Estimates for ideal, clean interfaces

- orthorhombic V₃B₄ (001)/hexagonal Si₃N₄ (101̄0) stack: ML-predicted r²SCAN+rVV10 (remark: this method failed a lab check: work of separation) work of separation 3.54 J/m²
- cubic DyH₂ (111)/orthorhombic SrCaGe (001) stack: ML-predicted r²SCAN+rVV10 (remark: this method failed a lab check: work of separation) work of separation 0.93 J/m²
- D03 Fe₃Si (100)/monoclinic Ni₃Sn₄ (100) stack: ML-predicted r²SCAN+rVV10 work of separation 3.81 J/m²
- Pm-3m YZn(111) on Pm-3m Ti3AlC(111): ML-predicted r²SCAN+rVV10 work of separation 3.06 J/m²
- tetragonal LuVO₄ (100)/tetragonal CdSnAs₂ (101) stack: ML-predicted r²SCAN+rVV10 work of separation 0.46 J/m²
- rhombohedral Bi₂Te₂S (0001)/hexagonal WS₂ (0001) stack: ML-predicted r²SCAN+rVV10 work of separation 0.26 J/m²
- Pnma NiGe(011) on R-3m MgCN2(01-12): ML-predicted r²SCAN+rVV10 (remark: this method failed a lab check: work of separation) work of separation 0.53 J/m²
- Fm-3m ScSb(100) on P41212 Ti5Si4(001): ML-predicted r²SCAN+rVV10 work of separation 1.82 J/m²
- rutile RuO₂ (100)/orthorhombic CaBr₂ (010) stack: ML-predicted r²SCAN+rVV10 (remark: this method failed a lab check: work of separation) work of separation 0.64 J/m²
- P4/mbm V3B2(100) on I4/mmm KrF2(112): ML-predicted r²SCAN+rVV10 (remark: this method failed a lab check: work of separation) work of separation 7.51 J/m²
- I41/amd Sn(110) on Fm-3m PbS(111): ML-predicted r²SCAN+rVV10 (remark: this method failed a lab check: work of separation) work of separation 0.53 J/m²
- cubic Nb₃Ge (100)/CsCl-type SmRh (100) stack: ML-predicted r²SCAN+rVV10 work of separation 4.76 J/m²